# Approximate values from a learned model for possibly hypothetical materials (not first-principles results)

| compound | symmetry | case | method | remark | EA [eV] |
|---|---|---|---|---|---|
| monoclinic Cu₂In₂Se₃S | C2 | (110) slab, from the bulk band edges | ML-r2SCAN+rVV10 | - | 5.00 |
| orthorhombic Pr₂HfO₅ | Pnma | (001) slab, from the bulk band edges | ML-DFT-r2SCAN | 4f levels left out | 1.09 |
| orthorhombic Ba₂₁Sr₄Mg₈Si₉N₃₄ | Cmcm | (113) slab, from the bulk band edges | ML-DFT-HSE06 | - | 0.24 |
| trigonal Sr₃ZnTa₂O₉ | P-3m1 | (10-10) slab, from the bulk band edges | ML-DFT-HSE06 | - | 1.63 |